Throughout this document, values are a machine-learned model's estimates of what the named functional would produce, not calculations or measurements. Some random noise has been added.

Note on the Pd2B/Si(001) interface with interstitial O (remark: an idealized interface): solute segregation energy (energy with the dopant at its preferred interface site less that with it in the semiconductor) with ML-r2SCAN is about -0.2 eV.
Q: What is the ML-r2SCAN segregation energy for substitutional Zn on the Si site in the interfacial region of YSi/SiGe(110) (remark: an idealized interface)? A: -1.1 eV.
In ML-r2SCAN, the interfacial segregation energy associated with VN on Si(110) with the Be-on-Si substitution at the interface (remark: an idealized interface) is about -2.53 eV.
Here the interfacial segregation energy (energy at the preferred interface site, taking the semiconductor interior as zero) for Pd at an interstitial site at the LaIr2 (relaxed from COD 2310884)/Si(110) interface (remark: an idealized interface) is given by ML-r2SCAN as -2.4 eV.
